Machine-learning estimates, not calculations

[ML-estimated HSE06] diamond, S_C substitutional defect adjacent to the Sb-on-C substitution: binding energy of the complex formed via S_C(0) + Sb_C(+1) → S_C–Sb_C(+1) = 0.3 eV
[surrogate HSE06] wurtzite AlN in P63mc, As at a N site paired with the Al vacancy: binding energy (positive if they attract) (between neutral defects) = 4.35 eV
[ML-HSE06] 4H-SiC, one O atom in an interstitial position paired with Zn occupying one C site at nearest-neighbour distance: association energy for Zn_C(+1) + O_i(0) → Zn_C–O_i(+1) = 1.6 eV
[ML-estimated HSE06] α-Al2O3, Li on Al's site next to interstitial N (remark: shallow levels aren't counted): energy of the 0/-1 transition above the valence band top = 2.66 eV
[estimated HSE06] beta-Si3N4 in P63/m, nearest-neighbour pair of Be substituting for Si and one Sc atom in place of a host Si atom: association energy for Be_Si(0) + Sc_Si(+1) → Be_Si–Sc_Si(+1) = 1.51 eV
[ML-HSE06] HfZrO4 in Pc, vacancy on the O sublattice and Al substituting for Zr on neighbouring sites, an ordered alloy: Fermi-level-dependent binding energy at the conduction band's bottom = -0.25 eV
[surrogate HSE06] low quartz (SiO2), Ga on the Si site paired with Se on the O site (remark: shallow levels aren't counted): +3/+1 level relative to the VBM = 0.91 eV
[estimated HSE06] bulk 2H-WSe2, oxygen at a selenium site next to scandium on the tungsten site: reaction energy gain for O_Se(0) + Sc_W(0) → O_Se–Sc_W(0) = 0.74 eV